Note: every value here is a machine-learned estimate of the named method's result; none was calculated or measured. Some random noise has been added.

When the Sn_{Ge}–Zn_{i} pair in diamond-cubic germanium is treated with ML-predicted HSE06 hybrid DFT, the binding energy of the complex for neutral defects (energy cost of separating the pair) is about 0.4 eV.
The ML-predicted r2SCAN+rVV10 prediction for the relaxed separation work (lower of the values for leaving the impurity on the film or on the substrate) of the Os(0001)/ZrO2-terminated cubic perovskite-type BaZrO3(001) stack with an amount of Ti equivalent to 1/3 ML between the layers (remark: this method failed a lab check: a work of adhesion's change between two substrates) is about 2.9 J/m².
When a Sn substitutional complexed with interstitial Cr in diamond-cubic Ge is treated with ML-predicted HSE06 hybrid DFT, the binding energy (positive if they attract) (between neutral defects) is 0.3 eV.
Within the ML-predicted r2SCAN+rVV10 approximation, the relaxed separation energy per unit area for Sb(0001) on B-terminated aluminium diboride-type ScB2(11-21) with F at a coverage of 1.33 ML where the two meet (remark: this method has passed no lab check, and failed one on pairs that react) takes the value 0.2 J/m².
The ML-predicted HSE06 hybrid DFT Eb for neutral pair from neutral constituents (energy released on pairing) for the Al–Li complex (Al_Si–Li_Si) in zinc-blende GeSi (F-43m, no. 216, alloy with ordered site occupancy) is about 0.3 eV.
In this work, the segregation energy (final minus initial energy as the dopant leaves the semiconductor interior for the best interface site) for an interface between Ti3Ga and Si(111) containing the Ge_Si substitutional defect (remark: an idealized interface) at the ML-predicted r2SCAN meta-GGA level is -0.25 eV.
Result for interstitial Cl next to interstitial Cu in CuAu-I ordered InGaAs2 (P-4m2, an ordered alloy), ML-predicted HSE06 hybrid DFT level, binding energy (neutral pair from neutral constituents, energy cost of separating the pair): about 0.7 eV.
Note that the ML-predicted r2SCAN meta-GGA segregation energy (final minus initial energy as the dopant leaves the semiconductor interior for the best interface site) for an interface between V3Ge and Si(001) containing the F_i defect (remark: an idealized interface) is -1.13 eV.
If ML-predicted HSE06 hybrid DFT is used for the dopant-decorated vacancy SbSV in Si, the resulting cluster binding energy (isolated neutral vacancy and dopants minus the neutral cluster) is 4.7 eV.
Density functional theory with ML-predicted r2SCAN meta-GGA puts the interfacial work of separation (both surfaces relaxed, impurity retained by the one that binds it more strongly) for MnP-type NiGe(210) coated with TiN(001), with an amount of Cl equivalent to 0.42 ML at the boundary (remark: not checked against measurements) at 0.5 J/m².
Going by ML-predicted HSE06 hybrid DFT, the pair binding energy (positive means attraction) for neutral pair from neutral constituents for the Y–Hf complex (Y(Si)–Hf(i)) in Si-I should be 2.3 eV.
